Surrogate-model predictions

With surrogate HSE06 hybrid DFT, we obtain for Bi on Si's site next to interstitial vanadium (V, which isn't a vacancy) in 4H-SiC (P63mc) a binding energy E_b (positive if bound) for E_F = E_v + E_g/2 of 0.08 eV.
With ML-estimated HSE06 hybrid DFT, we obtain for the complex formed by Fe at the Hf position and Si at the Hf position in ferroelectric orthorhombic hafnia a binding energy E_b (positive if bound) for Fe_Hf²⁻ + Si_Hf⁻ → (Fe_Hf–Si_Hf)³⁻ of 0.06 eV.